# A fitted model's guesses for known or invented materials

Within ML-DFT (r2SCAN), La2NBr2F in P2_12_12_1 is found to have a predicted band gap of 3.3 eV. Within ML-r²SCAN+U and HSE06, AgZnCl3 in Cmcm is found to have a static permittivity of 9. the CuPtNi(101) surface in P4/nmm was studied in ML-DFT (r2SCAN), where its work function equals 4.9 eV. Within ML-r²SCAN+rVV10, the (110) surface of MgBe2Hg6Se9 in Cmc21 (from the bulk band edges) is found to have an ionization energy of 5.7 eV. Within ML-r²SCAN+rVV10 with HSE06 band edges, a Fe(110) coating on molybdite-structured MoO3(100) is found to have an electron barrier of 0.4 eV. CoN2 in Pa-3 was studied in ML-DFT (r2SCAN), where its plasma frequency equals 3.3 eV. amorphous Al2O3-SiO2-SrO (30.8 mol% SrO and 28.2 mol% Al2O3, balance SiO2) was studied in ML-r²SCAN+rVV10 (remark: a learned potential made the glass), where its formation energy equals -3.2 eV/atom. Within ML-r²SCAN, quasi-harmonic to first order, Co2LiP5O15 in I4_1/a is found to have a mean linear thermal expansion at 300 K by r2SCAN of 10 10⁻⁶/K. Within ML-DFT (r2SCAN), CdLiFrO2 in C2/m is found to have a predicted band gap of 1.7 eV. amorphous Si0.73Al0.27OxNy (N/(N+O) = 0.37) was studied in ML-DFT (r2SCAN) (remark: a learned potential made the glass), where its formation energy equals -2.2 eV/atom. Ba2YInTe5 in Cmc21 was studied in ML-r²SCAN+rVV10, where its mean electron mass equals 0.26 m_e. Within ML-DFT (r2SCAN), a dilute solid solution of indium in face-centered cubic Zn is found to have a heat of solution from its element of 0.5 eV. a TiAl(101) coating on orthorhombic perovskite-structured YAlO3(010) was studied in ML-r²SCAN+rVV10 (remark: this method failed a lab check), where its work of separation equals 2.6 J/m². Within ML-r²SCAN+rVV10, amorphous In2O3-Al2O3-PbO (18.2 mol% Al2O3 and 18.2 mol% PbO, balance In2O3) (remark: a learned potential made the glass) is found to have a density of 6.4 g/cm³. Within ML-r²SCAN+U, CrSnS2O8 in C2/m is found to have a shear modulus of 23 GPa. Within ML-DFT (PBEsol), the (114) surface of Cu3Rh2 in I4/mmm is found to have a surface energy of 2.0 J/m2.